Estimated by a model fitted to DFT

## wurtzite GaN, Cd in place of one Ga atom next to a Cr interstitial
ML-estimated HSE06 results
complex binding energy with E_F at mid-gap: 1.49 eV

## Si-I, Co replacing a Si atom paired with In at a Si site
estimated HSE06 results
binding energy (positive if they attract) (Fermi level at the conduction band's bottom): 0.08 eV

## monoclinic HfO2, Ba on Hf's site next to interstitial Cr
surrogate HSE06 results
pair binding energy for a Fermi level at mid-gap: 1.43 eV

## 2H-MoS2 [P63/mmc], yttrium on the molybdenum site paired with a Mn_i interstitial
ML-predicted HSE06 results
binding energy (positive if they attract) (between neutral defects): 3.43 eV

## bixbyite In2O3, P on the O site paired with a Ni_i interstitial
estimated HSE06 results
neutral-state association energy: 1.37 eV

## α-CaF2, interstitial C atom paired with Ta substituting for Ca at nearest-neighbour distance
surrogate HSE06 results
binding energy for all-neutral constituents: 3.61 eV

## rutile SnO2 [P42/mnm], single C atom replacing Sn immediately neighbouring the Nb_Sn substitutional defect
ML-predicted HSE06 results
binding energy at E_F = the conduction band's bottom: 0.52 eV

## zinc-blende GaP, complex of silicon on the gallium site and an extra, interstitial fluorine atom
ML-estimated HSE06 results
neutral-state association energy: 2.56 eV

## C [Fd-3m], N_C substitutional defect with the O-on-C substitution as its nearest neighbour
ML-HSE06 results
binding energy, neutral complex from neutral partners: 3.74 eV

## w-AlN, Ca on Al's site next to Fe on Al's site
surrogate HSE06 results
association energy for Ca_Al(-1) + Fe_Al(0) → Ca_Al–Fe_Al(-1): 0.16 eV

## quartz-type GeO2, Ca at a site normally held by Ge adjacent to the Zn_Ge substitutional defect
ML-predicted HSE06 results
association energy for Ca_Ge(-1) + Zn_Ge(-2) → Ca_Ge–Zn_Ge(-3): -0.47 eV

## monoclinic ZrO2 [P21/c], H_i interstitial beside a W atom occupying a Zr site
surrogate HSE06 results
binding energy (attraction positive) for W_Zr(+1) + H_i(+1) → W_Zr–H_i(+2): -0.02 eV

## β-Si3N4, complex of a Na_Si substitution and Ta replacing a Si atom
surrogate HSE06 results
binding energy for all-neutral constituents: 4.16 eV

## orthorhombic Si2N2O, Se substituting for N in the first coordination shell of Se on the N sublattice
ML-estimated HSE06 results
binding energy evaluated at the valence band's top: -0.58 eV

## beta-Ga2O3 [C2/m], Ti replacing a Ga atom paired with a Cu interstitial
estimated HSE06 results
binding energy (positive if they attract) (between neutral defects): 0.16 eV

## cubic BN, complex of an extra F atom between lattice sites and the F_i defect at nearest-neighbour separation
ML-predicted HSE06 results
energy lowering upon pairing, F_i(0) + F_i(+1) → F_i–F_i(+1): 2.36 eV

## zinc-blende ZnSe [F-43m], interstitial Be atom next to one C atom in an interstitial position
ML-estimated HSE06 results
energy lowering upon pairing, Be_i(+2) + C_i(-1) → Be_i–C_i(+1): 1.87 eV

## ceria (CeO2) [Fm-3m], empty O lattice site next to a single F atom replacing O
ML-estimated HSE06 results
energy gain upon F_O(+1) + v_O(+1) → F_O–v_O(+2): -0.12 eV

## cuprite Cu2O, complex of a Fe atom occupying a Cu site and a Li_i interstitial
estimated HSE06 results
energy lowering upon pairing, Fe_Cu(0) + Li_i(0) → Fe_Cu–Li_i(0): 0.55 eV

## Hf0.5Zr0.5O2 in hafnia's polar orthorhombic form, with Hf and Zr in alternate (001) planes, Sr substituting for Hf and one Ti atom in place of a host Zr atom side by side
surrogate HSE06 results
Fermi-level-dependent binding energy at the host's own trapped hole's level: 0.08 eV

## rock-salt MgO, germanium substituting for magnesium next to a lanthanum atom occupying a magnesium site
surrogate HSE06 results
binding energy, neutral complex from neutral partners: 1.21 eV

## bulk 2H-WSe2, Cl_i interstitial beside I at a Se site
ML-estimated HSE06 results
stabilization energy of the pair in I_Se(+1) + Cl_i(-1) → I_Se–Cl_i(0): 0.52 eV

## 4H-SiC, complex of chlorine at a carbon site and oxygen at a silicon site
ML-estimated HSE06 results
binding energy (positive if they attract) (Cl_C(+2) + O_Si(0) → Cl_C–O_Si(+2)): 3.36 eV

## SiGe, ordered as zinc blende (the real alloy is random), In in place of one Si atom next to interstitial H
ML-predicted HSE06 results
pair binding energy at total charge 0: 0.66 eV